Approximate values: calculated results with some random noise added.

Q: What is the approximate HSE06 binding energy (positive if they attract) (S_O(+2) + Sc_Hf(-1) → S_O–Sc_Hf(+1)) for S on O's site next to Sc on Hf's site in monoclinic HfO2 (P21/c) (remark: a level of S_O–Sc_Hf may be missing)? A: 0.8 eV.
For the complex formed by Al at the Zn position and Mg at the Zn position in zincite (OZn), the approximate HSE06 binding energy (positive if they attract) (between neutral defects) is about -0.09 eV.
The approximate HSE06 data give the transition level above valence band (+4/+3) for the complex formed by C at the O position and Ge at the Al position in alpha-Al₂O₃ (remark: C_O–Ge_Al(+4) may not be converged; C_O–Ge_Al(+3) has rearranged away from the named sites; the host may rearrange around C_O–Ge_Al(+4)) as about 1.25 eV.
This section concerns the complex formed by C at the O position and Ta at the Hf position in o-HfO₂ (Pca2₁) (remark: some electrons of C_O–Ta_Hf(-5) may be the host's own; C_O–Ta_Hf(-5) may not be converged), whose metastable transition level above valence band (-5/-6) in approximate HSE06 is 5.81 eV.
The table lists the approximate HSE06+SOC electron barrier from the first layer into the second for In0.4375Ga0.5625P/Al0.8125Ga0.1875As on GaAs(001) as about 0.1 eV.
The shift of the electron barrier obtained with approximate r²SCAN (Ansatz, on VASP's structure) for a-Ti₀.₅₀Si₀.₅₀/Si contact sample #3 with Si-site Ga in the film (site #1, neighbors 4 × Ti, 3 × Si) is 0.1 eV.
In approximate HSE06, the transition level above valence band (+1/0) associated with the complex formed by As at the Ge position and a Ge monovacancy in rutile GeO₂ (P4₂/mnm) (remark: As_Ge–v_Ge(+1) can rearrange into a lower defect; the host may rearrange around As_Ge–v_Ge(+1); the host may rearrange around As_Ge–v_Ge(0); As_Ge–v_Ge can rearrange into a lower defect) is about 0.83 eV.
For the interface of Si on Si0.75Ge0.25(001) (remark: the alloy is an ordered stand-in), the approximate HSE06 valence band offset (Si less Si0.75Ge0.25) is about -0.06 eV.
For a system consisting of the crystalline Nb₃AlN₄/ZrO₂ interface, interfacial oxygen 7 nm⁻² (remark: a learned potential made the glass), the approximate r2SCAN unrelaxed work of separation is 4.5 J/m².
In approximate r2SCAN, the transition level above valence band (-1/-2) associated with the complex formed by Y at the Hf position and Y at the Hf position in monoclinic HfO₂ (P2₁/c) is about 0.45 eV.
